{"compound": "Ga", "space_group": "Fm-3m, no. 225", "system": "Mg in dilute solid solution", "method": "ML-DFT (r2SCAN)", "E_sol relative to the pure solute element [eV]": -0.09}
{"compound": "gadolinium gallium garnet (110) [Ia-3d]/tin dioxide (110) [P4_2/mnm] heterostructure", "method": "ML-r²SCAN+rVV10 with HSE06 band edges", "remark": "4f levels left out", "valence band offset of the film with respect to the substrate [eV]": 0.50}
{"compound": "film of ditungsten carbide (010) [Pbcn] on magnesium niobate (001) [C2/m]", "method": "ML-r²SCAN+rVV10", "remark": "this method failed a lab check", "interface separation energy [J/m^2]": 2.18}
{"compound": "antimony(0001) coating on BaO-terminated barium zirconate (001)", "method": "ML-r²SCAN+rVV10 with HSE06 band edges", "Schottky barrier to the conduction band [eV]": 3.09}
{"compound": "largely disordered ZrNi on amorphous Al2O3", "method": "ML-DFT (r2SCAN)", "remark": "a learned potential made the glass", "unrelaxed work of separation [J/m^2]": 3.86}
{"compound": "tin(100) [I4_1/amd]/titanium nickel tin (110) [F-43m] interface", "method": "ML-r²SCAN+rVV10 with HSE06 band edges", "remark": "this method failed a lab check", "Schottky barrier to the conduction band [eV]": 0.01}
{"compound": "Pt3Mg", "space_group": "Cmmm, no. 65", "method": "ML-DFT (r2SCAN)", "predicted VBM–CBM gap [eV]": 0.00}
{"compound": "V9TaSc6Si12Ge9", "space_group": "P2_1/c, no. 14", "method": "ML-DFT (r2SCAN)", "ΔHf [eV atom⁻¹]": -0.58}
{"compound": "melt-quenched amorphous Si0.72Ti0.17Zn0.11O1.89", "method": "ML-r²SCAN+rVV10", "remark": "a learned potential made the glass", "material density [g/cm^3]": 2.62}
{"compound": "V3Pt on a germanium(100) substrate", "method": "ML-r²SCAN with HSE06 band edges", "remark": "this method failed a lab check", "Schottky barrier to the conduction band [eV]": 0.58}
{"compound": "a-Hf0.7Al0.3O1.85 on InGaAs2", "method": "ML-r²SCAN with hybrid band edges", "remark": "a learned potential made the glass; this method failed a lab check", "electron injection barrier [eV]": 3.02}
{"compound": "Fe6Ta2ThBa6O21", "space_group": "C2/m, no. 12", "method": "ML-r²SCAN+U", "ΔHf [eV atom⁻¹]": -2.76}
{"compound": "ScCuIn", "space_group": "P-62m", "method": "ML-DFT (r2SCAN)", "predicted VBM–CBM gap [eV]": 0.00}
{"compound": "AlGeBr5", "space_group": "Cc, no. 9", "method": "ML-r²SCAN+rVV10", "hole mass [m_e]": 2.12}
{"compound": "Cr", "space_group": "Im-3m", "system": "dilute La solute", "method": "ML-DFT (r2SCAN)", "E_sol relative to the pure solute element [eV]": 4.81}
{"compound": "ZrCuInS3", "space_group": "P21/m", "method": "ML-hybrid DFT (HSE06)", "predicted VBM–CBM gap [eV]": 1.14}
{"compound": "NbGdRa2O6", "space_group": "Fm-3m, no. 225", "method": "ML-DFT (r2SCAN)", "predicted VBM–CBM gap [eV]": 3.38}
{"compound": "melt-quenched amorphous Sr0.57Zr0.34Hf0.09O1.43", "method": "ML-r²SCAN+rVV10", "remark": "a learned potential made the glass", "per-atom formation energy [eV atom⁻¹]": -3.43}
{"compound": "Ca3RuO6", "space_group": "Cmc21", "method": "ML-r²SCAN+U", "ΔHf [eV atom⁻¹]": -2.38}
{"compound": "Cu7CaO8", "space_group": "P4_2/m, no. 84", "method": "ML-r²SCAN+U", "ΔHf [eV atom⁻¹]": -1.10}
{"compound": "VIn2Se3", "space_group": "Pmm2, no. 25", "system": "(0 1 0) surface", "method": "ML-DFT (r2SCAN)", "γ_surf [J/m^2]": 0.12}
{"compound": "melt-quenched amorphous silicon yttrium titanium oxynitride (Y/(Si+Y+Ti) = 0.29, Ti/(Si+Y+Ti) = 0.06, N/(N+O) = 0.38)", "method": "an ML model of a learned potential", "mass density ρm [g/cm^3]": 3.56}
{"compound": "K2SnSe2O8", "space_group": "R-3m, no. 166", "system": "(11-20) surface", "method": "ML-r²SCAN+U", "ionization energy [eV]": 6.65}
{"compound": "melt-quenched amorphous Sn0.03Ge0.25Se0.72", "method": "ML-r²SCAN+rVV10", "remark": "a learned potential made the glass", "modulus of elasticity in tension [GPa]": 14.0}